Estimates for ideal, clean interfaces

cubic Sc$_{3}$InN(110)/cubic InAs(110) junction by ML-predicted r²SCAN+rVV10 (remark: this method failed a lab check: work of separation) → work of separation 2.2 J/m²
Fm-3m Cu(110) on C2/m Y2Si2O7(010) by ML-predicted r²SCAN+rVV10 (remark: this method failed a lab check: work of separation) → work of separation 1.06 J/m²
I41/amd Mo2N(001) on P42/mnm SnO2(100) by ML-predicted r²SCAN+rVV10 (remark: this method failed a lab check: work of separation) → work of separation 2.38 J/m²
rhombohedral MoB$_{2}$(10-14)/face-centered cubic Al(111) junction by ML-predicted r²SCAN+rVV10 → work of separation 2.58 J/m²
Hf(0001)/zinc blende-type SiC(110) interface by ML-predicted r²SCAN+rVV10 (remark: this method failed its lab check) → work of separation 4.1 J/m²
tetragonal CoSn$_{2}$(101)/cubic LiCl(100) junction by ML-predicted r²SCAN+rVV10 (remark: this method failed a lab check: work of separation) → work of separation 0.22 J/m²
P-3m1 PdTe2(0001) on Fm-3m ZrO2(110) by ML-predicted r²SCAN+rVV10 (remark: this method failed a lab check: work of separation) → work of separation 0.58 J/m²
orthorhombic Hf$_{3}$AlN(001)/monoclinic ZrTe$_{3}$(001) junction by ML-predicted r²SCAN+rVV10 → work of separation 1.78 J/m²
Sr(001)/Ta$_{2}$Si(112) interface by ML-predicted r²SCAN+rVV10 (remark: this method has passed no lab check, and failed one on pairs that react) → work of separation 1.84 J/m²
hexagonal VP(10-10)/β-DyH$_{2}$(111) junction by ML-predicted r²SCAN+rVV10 → work of separation 1.9 J/m²
P21/m ZrTe3(10-1) on Pm-3m LaMg(110) by ML-predicted r²SCAN+rVV10 → work of separation 2.11 J/m²
orthorhombic NbB(001)/cubic YSb(100) junction by ML-predicted r²SCAN+rVV10 → work of separation 2.42 J/m²
cubic TaIr$_{3}$(111)/tetragonal TiAl(101) junction by ML-predicted r²SCAN+rVV10 → work of separation 5.53 J/m²
tetragonal NbTe$_{4}$(100)/tetragonal RuIn$_{3}$(101) junction by ML-predicted r²SCAN+rVV10 (remark: this method failed a lab check: work of separation) → work of separation 1.19 J/m²
cubic BaF$_{2}$(110)/B3 AlSb(110) junction by ML-predicted r²SCAN+rVV10 → work of separation 0.95 J/m²
P6/mmm TiB2(0001) on R-3c Ni3C(01-12) by ML-predicted r²SCAN+rVV10 → work of separation 5.49 J/m²